Estimated by a model fitted to DFT

crystal  space group  system  method  remark  result
MgO  Fm-3m  C on O's site next to interstitial K  estimated HSE06  shallow levels aren't counted  charge-state transition level (+5/+3) referenced to the VBM 1.33 eV
zinc-blende GaAs  F-43m  Ag on Ga's site next to interstitial F  estimated HSE06  -  pair binding energy ((Ag_Ga–F_i)⁻³ formed from Ag_Ga⁻² + F_i⁻¹, energy cost of separating the pair) -0.47 eV
gallium monophosphide (GaP)  -  vacancy on the Ga sublattice complexed with Nb incorporated on the Ga sublattice (V_Ga–Nb_Ga)  estimated HSE06  -  pair binding energy ((Nb_Ga–V_Ga)⁻¹ formed from Nb_Ga⁺¹ + V_Ga⁻², energy cost of separating the pair) 1.62 eV
α-aluminium oxide  -  interstitial K atom complexed with a vacancy on the O sublattice (K_i–V_O)  ML-predicted HSE06  shallow levels aren't counted  charge-state transition level (-1/-3) referenced to the VBM 8.07 eV
indium monophosphide (InP)  -  S incorporated on the P sublattice complexed with B incorporated on the In sublattice (S_P–B_In)  surrogate HSE06  -  pair binding energy ((B_In–S_P)⁺¹ formed from B_In⁰ + S_P⁺¹, energy cost of separating the pair) -0.06 eV
rutile tin(IV) oxide  P42/mnm  Ca incorporated on the Sn sublattice complexed with As incorporated on the Sn sublattice (Ca_Sn–As_Sn)  ML-HSE06  -  pair binding energy (Fermi energy at the conduction band edge, energy cost of separating the pair) 1.22 eV
carbon (C)  Fd-3m  C vacancy complexed with a substitutional B atom (V_C–B_C)  ML-HSE06  -  pair binding energy (Fermi energy at the valence band edge, energy cost of separating the pair) 3.79 eV
quartz (silicon(IV) oxide)  P3221  Sn incorporated on the Si sublattice complexed with Ga incorporated on the O sublattice (Sn_Si–Ga_O)  surrogate HSE06  -  pair binding energy ((Ga_O–Sn_Si)⁺³ formed from Ga_O⁺³ + Sn_Si⁰, energy cost of separating the pair) 2.13 eV
β-trisilicon tetranitride  P63/m  Hf incorporated on the Si sublattice complexed with As incorporated on the N sublattice (Hf_Si–As_N)  ML-HSE06  shallow levels aren't counted  charge-state transition level (+3/+2) under the CBM 5.29 eV
bixbyite indium sesquioxide  Ia-3  interstitial Na atom complexed with As incorporated on the O sublattice (Na_i–As_O)  ML-predicted HSE06  shallow levels aren't counted  charge-state transition level (+2/0) referenced to the VBM 1.64 eV
GeO2  P3121  Br migration by the vacancy mechanism, α-quartz, on O's site, paired with a vacancy of O, charge +1  ML-predicted HSE06  -  migration barrier 3.7 eV
o-hafnium dioxide  Pca21  vacancy on the Hf sublattice complexed with N incorporated on the O sublattice (V_Hf–N_O)  ML-estimated HSE06  -  pair binding energy ((N_O–V_Hf)⁻³ formed from N_O⁻¹ + V_Hf⁻², energy cost of separating the pair) 1.45 eV